Predictions of a model fitted to DFT for materials that may not exist (not first-principles results):

Calculations on tetragonal barium gadolinium tantalate with ML-r2SCAN meta-GGA yield a ΔE_f of -3.44 eV per atom. Calculations on ClI4Rb5 (space group Immm, #71) with ML-r2SCAN+rVV10 yield a hole mass of 2.43 m_0. With ML-r2SCAN meta-GGA, we obtain for the Pt host with H solute at T = 850 K a grain-boundary segregation free energy ΔG_seg of -0.11 eV. Calculations on Sn_{Mo} in CaMoO7Sn (space group C2/m, #12) (at the defect's most favorable μ limit) with ML-r2SCAN+rVV10 with HSE06 band edges (remark: further charges may be stable) yield a ΔH_f (E_F = E_VBM + E_g/2) of 3.79 eV. With ML-r2SCAN meta-GGA, we obtain for Ga2Pt3Si4 (space group C2/m, #12) a ΔE_f of -0.49 eV per atom. With ML-r2SCAN with HSE06 band edges, we obtain for TaAl3 on a F-terminated diamond (110) substrate (remark: this method failed a lab check) an n-type Schottky barrier height of 1.13 eV. Calculations on GeHgLi2Se4 (space group I-42m, #121) with ML-r2SCAN+rVV10 yield a hole mass of 0.89 m_0. With ML-r2SCAN meta-GGA, we obtain for the HfO6Zr2 (1 1 1) surface (space group P-1, #2) a surface energy per unit area of 1.10 J/m^2. With ML-r2SCAN meta-GGA, we obtain for the C27GeSi26 (1 1 0) surface (space group F-43m, #216) an E_vac − E_VBM of 5.62 eV. With ML-r2SCAN+rVV10, we obtain for hexagonal CaAgP (10-10) grown on tetragonal PbTiO3 (100) (remark: this method failed a lab check) a work of separation per unit area of 1.60 J/m^2. Calculations on monolayer HfS2 on Re(0001) with ML-r2SCAN+rVV10 yield an energy per unit area to separate the interface into unrelaxed slabs of 1.43 J/m^2. Calculations on CdP4Si2Zn (space group I-4, #82) with ML-HSE06, on the structure from r2SCAN yield an ion-clamped dielectric constant from the HSE06 hybrid functional of 9.0. Calculations on AuHRuSe (space group R3m, #160) with ML-HSE06 hybrid DFT yield an estimated energy band gap of 0.74 eV. Calculations on ZrOs2 on a Ge (111) substrate with ML-r2SCAN with HSE06 band edges (remark: this method failed a lab check) yield an n-type Schottky barrier height of 0.46 eV. Calculations on amorphous Zn52Hf26Ta22 oxide with ML-r2SCAN+rVV10 (remark: a learned potential made the glass) yield an E-modulus of 107 GPa. Calculations on the FeIrO6Sr (2-1-12) surface (space group P312, #149) with ML-r2SCAN meta-GGA yield a surface energy per unit area of 0.78 J/m^2. Calculations on Ba2CaO7Zr2 (space group P3, #143) with ML-r2SCAN meta-GGA yield a high-frequency dielectric constant of 4.16. Calculations on Bi3SbO7 (space group Cmcm) with ML-HSE06 hybrid DFT yield a high-frequency dielectric constant of 5.48. Calculations on cubic SrO (100) grown on trigonal SrMg2N2 (10-11) with ML-r2SCAN+rVV10 (remark: this method failed a lab check) yield a work of separation per unit area of 0.78 J/m^2. Calculations on Mg and Si on each other's sites in MgSi (space group Pnma) (charge: 0) with ML-r2SCAN meta-GGA yield a formation energy of a close antisite pair of 1.90 eV. With ML-r2SCAN meta-GGA, we obtain for a-Fe–Co–Ti–B (40 at.% Fe, 25 at.% Co, 14 at.% Ti and 21 at.% B) (remark: a learned potential made the glass) a density of 7.09 g cm⁻³. With ML-r2SCAN+rVV10 on a learned potential's paths, we obtain for interstitial S (S_{i}) diffusion in Pb2S4Zr (space group I4/mmm, #139) (path: the easiest) an E_mig of 0.64 eV. Calculations on Fd-3m Ag2MoO4(110) on Fm-3m TaN(100) with ML-r2SCAN+rVV10 (remark: this method failed a lab check) yield a work of separation per unit area of 2.31 J/m^2. With ML-r2SCAN meta-GGA, we obtain for the LaNaO6Ti2 (10-14) surface (space group R32, #155) a surface energy per unit area of 1.15 J/m^2.